Estimated by a model fitted to DFT

P21/m ZrTe3(001) on P-6m2 MoC(10-10) was studied in ML-estimated r2SCAN+rVV10, where its work per unit area to separate the interface into two free surfaces equals 0.8 J/m2.
the orthorhombic BiCuS₂ (001)/orthorhombic PdSe₂ (001) interface was studied in ML-estimated r2SCAN+rVV10, where its work per unit area to separate the interface into two free surfaces equals 0.3 J/m2.
Fd-3m Gd2Sn2O7(110) on Fd-3m Ca2Ta2O7(110) was studied in ML-estimated r2SCAN+rVV10, where its work per unit area to separate the interface into two free surfaces equals 3.1 J/m2.
Within ML-estimated r2SCAN+rVV10, the hexagonal TaB₂ (101̄2)/cubic RuTe₂ (110) interface (remark: this method failed a lab check: work of separation) is found to have a work per unit area to separate the interface into two free surfaces of 2.7 J/m2.
the orthorhombic V₃B₄ (001)/cubic PdGa (100) interface was studied in ML-estimated r2SCAN+rVV10, where its work per unit area to separate the interface into two free surfaces equals 3.4 J/m2.
Within ML-estimated r2SCAN+rVV10, the hexagonal Ti₂AlC (0001)/cubic LaAlO₃ (110) interface (remark: this method failed a lab check: work of separation) is found to have a work per unit area to separate the interface into two free surfaces of 2.6 J/m2.
the tetragonal MoSi₂ (001)/cubic TbN (100) interface was studied in ML-estimated r2SCAN+rVV10 (remark: this method failed a lab check: work of separation), where its work per unit area to separate the interface into two free surfaces equals 1.9 J/m2.
the hexagonal MoC (101̄0)/cubic Ta (100) interface was studied in ML-estimated r2SCAN+rVV10, where its work per unit area to separate the interface into two free surfaces equals 5.5 J/m2.
Within ML-estimated r2SCAN+rVV10, the orthorhombic ScGe (001)/monoclinic MoO₂ (101̄) interface is found to have a work per unit area to separate the interface into two free surfaces of 2.3 J/m2.
the TiSi₂ (010) [Cmcm]/trigonal TiSe₂ (0001) interface was studied in ML-estimated r2SCAN+rVV10, where its work per unit area to separate the interface into two free surfaces equals 1.5 J/m2.
Within ML-estimated r2SCAN+rVV10, the MoO₂ (100)/Ga (010) interface (remark: this method has passed no lab check, and failed one on pairs that react) is found to have a reversible work per unit area to separate the interface into two free surfaces of 1.4 J/m2.
Within ML-estimated r2SCAN+rVV10, the orthorhombic Mo₂C (101)/cubic FeRh (110) interface is found to have a work per unit area to separate the interface into two free surfaces of 4 J/m2.
Within ML-estimated r2SCAN+rVV10, the cubic YAg (110)/hexagonal CdBr₂ (0001) [4H polytype] interface (remark: this method failed a lab check: work of separation) is found to have a work per unit area to separate the interface into two free surfaces of 1 J/m2.
P63/mcm Nb5N6(0001) on R-3m NiCl2(0001) was studied in ML-estimated r2SCAN+rVV10 (remark: this method failed a lab check: work of separation), where its work per unit area to separate the interface into two free surfaces equals 0.8 J/m2.
P63/mmc NbSe2(0001) on I4/mmm Bi2O2Se(101) was studied in ML-estimated r2SCAN+rVV10 (remark: this method failed a lab check: work of separation), where its work per unit area to separate the interface into two free surfaces equals 0.5 J/m2.
Within ML-estimated r2SCAN+rVV10, the orthorhombic PtGe₂ (010)/rhombohedral Ba₂BiSbO₆ (011̄2) interface (remark: this method failed a lab check: work of separation) is found to have a work per unit area to separate the interface into two free surfaces of 1.1 J/m2.
Within ML-estimated r2SCAN+rVV10, the cubic Ni₃Si (100)/cubic TbAs (100) interface is found to have a work per unit area to separate the interface into two free surfaces of 2.8 J/m2.
the W (110) [Pm3̄n]/orthorhombic BaMgF₄ (010) interface was studied in ML-estimated r2SCAN+rVV10 (remark: this method failed a lab check: work of separation), where its work per unit area to separate the interface into two free surfaces equals 0.9 J/m2.
Within ML-estimated r2SCAN+rVV10, the hexagonal WC (101̄0)/cubic AlP (110) interface (remark: this method failed a lab check: work of separation) is found to have a work per unit area to separate the interface into two free surfaces of 2 J/m2.
the orthorhombic YGe₃ (010)/TiO₂ (101) [I4₁/amd] interface was studied in ML-estimated r2SCAN+rVV10 (remark: this method failed a lab check: work of separation), where its work per unit area to separate the interface into two free surfaces equals 1.8 J/m2.
P3121 AlAsO4(10-12) on R-3c Al2O3(01-12) was studied in ML-estimated r2SCAN+rVV10, where its work per unit area to separate the interface into two free surfaces equals 1.4 J/m2.
Within ML-estimated r2SCAN+rVV10, C2/m TaAs2(20-1) on Fm-3m Co2MnSi(111) is found to have a work per unit area to separate the interface into two free surfaces of 3.1 J/m2.
Within ML-estimated r2SCAN+rVV10, the hexagonal Zr₅Al₃C (101̄0)/tetragonal FePt (001) interface is found to have a work per unit area to separate the interface into two free surfaces of 4.6 J/m2.
P63/mmc Re(10-10) on C2/m Al2O3(100) was studied in ML-estimated r2SCAN+rVV10 (remark: this method failed a lab check: work of separation), where its work per unit area to separate the interface into two free surfaces equals 1.2 J/m2.
the orthorhombic ZrSi₂ (021)/monoclinic Cu₆Sn₅ (001) interface was studied in ML-estimated r2SCAN+rVV10, where its work per unit area to separate the interface into two free surfaces equals 1.9 J/m2.
the cubic YNi₂ (100)/cubic AlP (110) interface was studied in ML-estimated r2SCAN+rVV10 (remark: this method failed a lab check: work of separation), where its work per unit area to separate the interface into two free surfaces equals 2.4 J/m2.
the YVO₄ (110)/Hf (0001) interface was studied in ML-estimated r2SCAN+rVV10 (remark: this method failed a lab check: a work of adhesion's change between two substrates), where its reversible work per unit area to separate the interface into two free surfaces equals 2.6 J/m2.
the tetragonal Nb₅Te₄ (110)/orthorhombic Ni₂Si (100) interface was studied in ML-estimated r2SCAN+rVV10, where its work per unit area to separate the interface into two free surfaces equals 2 J/m2.
P63/mmc Mg(0001) on Pm-3m YPt3(111) was studied in ML-estimated r2SCAN+rVV10, where its work per unit area to separate the interface into two free surfaces equals 2.6 J/m2.
Fm-3m SrS(100) on Fm-3m AgBr(100) was studied in ML-estimated r2SCAN+rVV10, where its work per unit area to separate the interface into two free surfaces equals 1 J/m2.
the cubic TiRe (100)/orthorhombic Cu₂SnTe₃ (101) interface was studied in ML-estimated r2SCAN+rVV10, where its work per unit area to separate the interface into two free surfaces equals 2.9 J/m2.
P6/mmm LaGa2(10-11) on R-3m RbHoSe2(10-14) was studied in ML-estimated r2SCAN+rVV10 (remark: this method failed a lab check: work of separation), where its work per unit area to separate the interface into two free surfaces equals 0.9 J/m2.